MoZn₃(20-21) surface (P-6m2) by ML-r²SCAN → surface energy σ 1.62 J m-2
CsPuTeO₆(011) surface (Imma) by ML-r2SCAN+rVV10 → surface energy σ 0.93 J m-2
Ni₅Ge₄Si(001) surface (P2₁/c) by ML-r²SCAN → surface energy σ 1.52 J m-2
AcRhGe₃(110) surface (Cmc2₁) by ML-r²SCAN → surface energy σ 0.97 J m-2
Ta₃Al₂W₃N₈(100) surface (I4mm) by ML-r²SCAN → surface energy σ 2.08 J m-2
Ba17NaAmO18 (I41/amd), (001) surface by ML-r²SCAN → surface energy σ 0.33 J m-2
Hf4AlZn2Ga (P63/mmc), (20-21) surface by ML-r²SCAN → surface energy σ 1.89 J m-2
Sc₂Zn₇Ag₁₀Sb₁₀(100) surface (P4/m) by ML-r2SCAN+rVV10 → surface energy σ 0.65 J m-2
Zr3ZnWO10 (I41/acd), (211) surface by ML-r²SCAN → surface energy σ 1.01 J m-2
KAg3Hg2Ge2S8 (P-4), (100) surface by ML-r²SCAN → surface energy σ 0.27 J m-2
La₂SnSe(100) surface (I4₁/amd) by ML-r2SCAN+rVV10 → surface energy σ 0.72 J m-2
ZrSr₂N₃(10-12) surface (P-3m1) by ML-r²SCAN → surface energy σ 0.54 J m-2